Surrogate-model predictions

α-Al2O3 in R-3c, nearest-neighbor pair of Sn replacing an Al atom and substitutional La on the Al sublattice by ML-predicted HSE06 (remark: shallow levels aren't counted) => ε(+2/+1) referenced to the valence band edge 0.47 eV
monoclinic HfO2, As_O-Nb_Hf pair by ML-estimated HSE06 => binding energy for E_F pinned at the host's own trapped hole's level -1.14 eV
3C-SiC in F-43m, Be_Si-Ge_Si pair by ML-HSE06 => binding energy in the neutral charge state -0.04 eV
wurtzite AlN, nearest-neighbor pair of a Li atom at an interstitial site and Fe on the Al site by ML-predicted HSE06 (remark: shallow levels aren't counted) => energy of the 0/-1 transition above the valence band top 5.52 eV
GeO2, Ga_Ge + V_Ge complex [-5], rutile by ML-estimated r2SCAN => migration energy 2.5 eV
Si2N2O in Cmc21, nearest-neighbor pair of a Ni atom at an interstitial site and W at a Si site by ML-estimated HSE06 => complex binding energy for total charge +1 0.75 eV
SrTiO3, Se(O) diffusing via V(O) in the +2 charge state, tetragonal by ML-HSE06 => migration barrier 1.16 eV
alpha-quartz SiO2 in P3221, Fe interstitial in the first coordination shell of Hf occupying one Si site by surrogate HSE06 => binding energy (attraction positive) for Hf_Si(0) + Fe_i(-1) → Hf_Si–Fe_i(-1) 0.86 eV